Within ML-r2SCAN with HSE06 band edges, As vacancy in Zn2GeSiAs4 (space group I-4) (remark: further charges may be stable) is found to have a transition level above valence band (0/-1) of 0.60 eV. Within ML-HSE06 + SOC, the interface of ZnO with Mg$_{0.125}$Cd$_{0.1875}$Zn$_{0.6875}$O on a (0001) Mg$_{0.0625}$Zn$_{0.9375}$O substrate (remark: this method failed a lab check) is found to have an electron barrier from the first layer into the second of -0.28 eV. Within ML-r2SCAN+rVV10, the orthorhombic CoGe$_{2}$ (110)/orthorhombic AgCuS (010) interface (remark: this method failed a lab check) is found to have a work of separation of 1.63 J/m². Within ML-HSE06 hybrid DFT, Hf$_{31}$IrO$_{64}$ (space group P$\bar{4}$2m) is found to have a predicted band gap of 2.71 eV. Within ML-r2SCAN meta-GGA, a (101)-oriented surface of Li$_{2}$UTeO$_{7}$ (space group Ama2) (from the bulk band edges) is found to have an ionization energy of 7.16 eV. Li$_{9}$Ta$_{3}$Ti$_{2}$O$_{14}$ (space group I$\bar{4}$2m) was studied in ML-r2SCAN, quasi-harmonic to first order, where its mean linear thermal expansion at 300 K by r2SCAN equals 12.9 10⁻⁶/K. TaOBr2Cl (space group C2/m) was studied in ML-r2SCAN+rVV10, where its hole mass equals 2.56 m_e. Within ML-r2SCAN meta-GGA, Ti$_{52}$B$_{27}$Cu$_{21}$ metallic glass (remark: a learned potential made the glass) is found to have a formation energy of -0.24 eV/atom. the interface of NaTaO$_{3}$ with YScO$_{3}$ on a (001) CaHfO$_{3}$ substrate was studied in an ML model of a dielectric-dependent hybrid + SOC (remark: this method failed a lab check), where its hole barrier from the first layer into the second equals -0.10 eV. Li2MoP5O15 (space group P21/m) was studied in ML-r2SCAN+U, where its bulk modulus equals 42.4 GPa. A (211)-oriented surface of Na$_{5}$GdMo$_{4}$O$_{16}$ (space group I4$_{1}$/a) (from the bulk band edges) was studied in ML-r2SCAN meta-GGA, where its ionization energy equals 7.49 eV. amorphous Al$_{2}$O$_{3}$/TiO$_{2}$-doped HfO$_{2}$ (9.9 mol% Al$_{2}$O$_{3}$ and 3.3 mol% TiO$_{2}$) was studied in ML-r2SCAN+rVV10 (remark: a learned potential made the glass), where its Young's modulus equals 152 GPa.